* CdGa4Sb4Se (R3m), Si on Ga's site, in the growth that favours it most: ML-r²SCAN+rVV10 with HSE06 band edges (remark: further charges may be stable) formation energy with Fermi level at valence band top (charge +1) 0.17 eV
* orthorhombic CdYCsTe$_3$ (Cmcm), point defect In$_\text{Cd}$, at the allowed chemical potentials that minimize its formation energy: ML-r²SCAN+rVV10 with HSE06 band edges (remark: further charges may be stable) formation energy with Fermi level at valence band top (charge +1) -0.79 eV
* orthorhombic BeMgS$_2$ (Pna2$_1$), point defect S$_\text{Mg}$, at the allowed chemical potentials that minimize its formation energy: ML-r²SCAN with HSE06 band edges (remark: further charges may be stable) formation energy with Fermi level at valence band top (charge +1) 0.95 eV
* orthorhombic CdK$_2$O$_2$ (Pbcn), point defect Cl$_\text{O}$, at the allowed chemical potentials that minimize its formation energy: ML-r²SCAN with HSE06 band edges (remark: further charges may be stable) formation energy with Fermi level at valence band top (charge +1) -0.34 eV
* hexagonal MoSeS (P6$_3$mc), point defect F$_\text{Se}$, at the allowed chemical potentials that minimize its formation energy: ML-r²SCAN+rVV10 with HSE06 band edges (remark: further charges may be stable) formation energy with Fermi level at valence band top (charge +1) 0.77 eV
* Al5C3N (P63/mmc), P on C's site, in the growth that favours it most: ML-r²SCAN with HSE06 band edges (remark: further charges may be stable) formation energy with Fermi level at valence band top (charge +1) -0.21 eV
* Ca4Ta2O9 (P21/c), Br on O's site, in the growth that favours it most: ML-r²SCAN with HSE06 band edges (remark: further charges may be stable) formation energy with Fermi level at valence band top (charge +1) -1.87 eV
* tetragonal ZnCdMg$_2$S$_4$ (I$\bar{4}$2m), point defect Se$_\text{S}$, at the allowed chemical potentials that minimize its formation energy: ML-r²SCAN with HSE06 band edges (remark: further charges may be stable) formation energy with Fermi level at valence band top (charge +1) 0.08 eV
* cubic BeS (F$\bar{4}$3m), point defect Al$_\text{Be}$, at the allowed chemical potentials that minimize its formation energy: ML-r²SCAN+rVV10 with HSE06 band edges (remark: further charges may be stable) formation energy with Fermi level at valence band top (charge +1) -1.91 eV
* cubic Sn$_2$Au$_3$Si$_3$P$_6$ (I$\bar{4}$3m), point defect C$_\text{P}$, at the allowed chemical potentials that minimize its formation energy: ML-r²SCAN with HSE06 band edges (remark: further charges may be stable) formation energy with Fermi level at valence band top (charge +1) 2.76 eV
* orthorhombic Pd$_3$Nb$_2$Se$_8$ (Pbam), point defect F$_\text{Se}$, at the allowed chemical potentials that minimize its formation energy: ML-r²SCAN with HSE06 band edges (remark: further charges may be stable) formation energy with Fermi level at valence band top (charge +1) 0.69 eV
* orthorhombic Sc$_2$CaS$_4$ (Pnma), point defect Dy$_\text{Ca}$, at the allowed chemical potentials that minimize its formation energy: ML-r²SCAN with HSE06 band edges (remark: further charges may be stable) formation energy with Fermi level at valence band top (charge +1) -1.82 eV
* trigonal Ga$_2$InYO$_6$ (P3m1), point defect I$_\text{O}$, at the allowed chemical potentials that minimize its formation energy: ML-r²SCAN with HSE06 band edges (remark: further charges may be stable) formation energy with Fermi level at valence band top (charge +1) 0.30 eV
* cubic AlP (F$\bar{4}$3m), point defect Ge$_\text{Al}$, at the allowed chemical potentials that minimize its formation energy: ML-r²SCAN with HSE06 band edges (remark: further charges may be stable) formation energy with Fermi level at valence band top (charge +1) -1.04 eV
* monoclinic BaGeSiS$_4$ (P2$_1$/m), point defect Br$_\text{S}$, at the allowed chemical potentials that minimize its formation energy: ML-r²SCAN+rVV10 with HSE06 band edges (remark: further charges may be stable) formation energy with Fermi level at valence band top (charge +1) -0.53 eV
* triclinic Ba$_8$Al$_{10}$O$_{41}$B$_{12}$ (P$\bar{1}$), point defect H$_\text{i}$, at the allowed chemical potentials that minimize its formation energy: ML-r²SCAN with HSE06 band edges (remark: further charges may be stable) formation energy with Fermi level at valence band top (charge +1) -2.00 eV